Calculated results with some random noise added

1. AlN, pair made of C substituting for N and Mg substituting for Al: approximate HSE06 binding energy (positive if they attract) (C_N(+1) + Mg_Al(-1) → C_N–Mg_Al(0)) 1.04 eV
2. 4H-SiC, pair made of Sc substituting for Si and F at an interstitial site: approximate HSE06 binding energy (positive if they attract) (Sc_Si(-1) + F_i(+1) → Sc_Si–F_i(0)) 1.36 eV
3. α-Al2O3 (R-3c, no. 167), pair made of F substituting for O and La substituting for Al: approximate HSE06 binding energy (positive if they attract) (between neutral defects) 0.71 eV
4. monoclinic HfO2 (P2_1/c, no. 14), pair made of Y substituting for Hf and Y substituting for Hf: approximate HSE06 (remark: the host may rearrange around Y_Hf–Y_Hf(+1); the host may rearrange around Y_Hf(+1)) binding energy (positive if they attract) (Fermi level at the host's own trapped hole's level) 0.49 eV
5. Si, pair made of substitutional Au and C at an interstitial site: approximate HSE06 (remark: Au_Si–C_i can rearrange into a lower defect) binding energy (positive if they attract) (Au_Si(0) + C_i(0) → Au_Si–C_i(0)) 1.55 eV
6. quartz (SiO2) (P3_221, no. 154), pair made of N substituting for O and N substituting for O: approximate HSE06 binding energy (positive if they attract) (N_O(-1) + N_O(0) → N_O–N_O(-1)) -0.06 eV
7. GaN, pair made of C substituting for Ga and Si substituting for Ga: approximate HSE06 transition level below conduction band (+2/+1) 0.57 eV
8. monoclinic ZrO2, pair made of C substituting for O and Nb substituting for Zr: approximate HSE06 (remark: the host may rearrange around C_O–Nb_Zr(+5); C_O–Nb_Zr(+5) may not be converged) transition level above valence band (+5/+3) 1.98 eV